Neural-network predictions for possibly hypothetical materials (not first-principles results).

F4Nb4O12PbSn3 (P2_1/m) was studied in ML-r2SCAN+rVV10, where its hole mass equals 2.1 mₑ.
AlCu3In2O6 (C2/m) was studied in ML-r2SCANh, where its static dielectric constant equals 8.
F-43m AlP(100) on Fd-3m CoAl2O4(100) was studied in ML-r2SCAN+rVV10 with HSE06 band edges, where its valence band offset E_v(AlP) − E_v(CoAl2O4) equals 1.2 eV.
Within ML-r²SCAN, a neutral Ge vacancy in Ta4Ge (I4/mmm) (Ge-rich) is found to have a formation energy E_f of 2.7 eV.
Within ML-r2SCANh, CuAlOS (P4/mmm) (remark: without LO-TO splitting) is found to have a highest phonon wavenumber at q = 0 (without LO–TO splitting) of 667 cm-1.
Within ML-r²SCAN, the BMo2N(011) surface (Amm2) is found to have a surface formation energy of 2.7 J/m^2.
Within ML-r²SCAN, NaSr3NbO6 (R-3c) is found to have a hole mass of 5 mₑ.
a Tl(0001) contact to monolayer PbI2 was studied in ML-r2SCAN+rVV10, where its W_ad (unrelaxed) equals 0.3 J/m^2.
amorphous titanium niobium tantalum oxide (Ti0.45Nb0.4Ta0.15O2.275) was studied in ML-r2SCAN with HSE06's shift (remark: a learned potential made the glass; this method failed a lab check), where its estimated Tauc-plot optical bandgap equals 4.1 eV.
O7Sr2V2 (Cmcm) was studied in ML-r2SCANh, where its ion-clamped dielectric constant equals 3.6.
The (10-13) surface of Ge4Mo3N9 (P-6m2) was studied in ML-r2SCAN+rVV10, where its work function equals 5.0 eV.
Within ML-r2SCAN with HSE06 band edges, the Ti3Pt/AlGaN2(000-1) interface (remark: this method failed a lab check) is found to have an n-type Schottky barrier height of 1.5 eV.